Estimates, from a fitted model

compound | ML-estimated band-gap energy [eV]
CuGaLa₃S₇ (copper gallium lanthanum sulfide), 2.46
Al0.64Cr0.0078In0.1222Ga0.23N, 3.96
MgIr₂P₁.₃V₀.₇O₁₀, 1.47
EuSbSe₂S, 0.91
MnS₀.₇₅Se₁.₂₅, 1.61
Ba₃Gd₂(PSe₄)₄, 2.28
LiNaMgC₂O₆, 6.50
Rb₄Si(PS₃)₄, 3.15